# Properties predicted by machine learning

Calculations on SrSn2O3 in Pnma, orthorhombic with ML-DFT (r2SCAN) yield a highest polar longitudinal optical phonon frequency of 628 1/cm.
Calculations on LaNbFe3CoAg2 in I-42m with ML-DFT (r2SCAN) yield a Re(ε) at 633 nm of -0.5.